Estimates, from a fitted model

# ML-estimated point of fusion [kelvin]; ML-estimated thermal conductivity [W/(cm K)]; ML-estimated modulus of elasticity [GPa]; ML-estimated formation enthalpy [eV/atom]
Ho26Ru8Lu9 | 1361 0.0326 74 -0.32
MgBr3 | 674 0.0123 24 -1.4
YbAl | 1253 0.207 79 -0.41
Li2CdGeSe4 | 1047 0.0206 39 -0.9
CaIn3 | 981 0.53 52 -0.41
Er26Rh8In9 | 1338 0.0431 90 -0.69
Na3SmSb2 | 1245 0.0145 50 -0.76
Cu5In | 1182 1.26 120 -0.03
LiLa3Tl6 | 1192 0.101 59 -0.49
Al3GaAgBr13 | 428 0.00465 13 -1.2
K3YCl6 | 980 0.0137 21 -2.4
Na2H5F7 | 346 0.0273 22 -2.1
MgBi2O4 | 1283 0.0216 90 -1.7
LaAg2 [P6/mmm] | 1178 0.222 47 -0.27
Cu2C3 [I-43d] | 1225 0.213 130 0.44
FeInScTe4 | 1133 0.0116 42 -0.66
Ir3PtF14 | 651 0.0211 39 -1.5
LaK3Cl6 | 939 0.0104 21 -2.4
Rb3Sr2Bi2I2Br11 | 792 0.00301 17 -1.5
Fe14Rh2Se9 | 1185 0.0155 100 -0.30
BaGaH5 | 720 0.0206 39 -0.32
ScCoC2 | 1900 0.236 250 -0.42
CoMn2 | 1529 0.166 210 -0.12
VS3Ag [C2/c] | 1032 0.0091 56 -0.63
AgReS4 | 1027 0.0209 46 -0.32
K2CuCl4 | 670 0.0124 20 -1.6
Rb1.28Tl0.5S | 866 0.0079 19 -1.0
Rb4EuBr6 | 948 0.0076 19 -2.1
ScBr3 | 1009 0.0170 26 -2.0
Ta3S5 | 1749 0.0455 150 -1.2
Sr5As4 | 1765 0.0123 61 -1.2
Ca(BrO3)2 | 726 0.0196 44 -0.78